# ML estimates for known or invented materials (not calculations)

1. amorphous Co–Si (36 at.% Co and 64 at.% Si): ML-r2SCAN (remark: a learned potential made the glass) mass per unit volume 5.4 g/cc
2. CsK2Au3Bi2 [R-3m], K migration by the vacancy mechanism, charge: 2, path: the easiest: ML-HSE06 on a learned potential's paths migration barrier 0.6 eV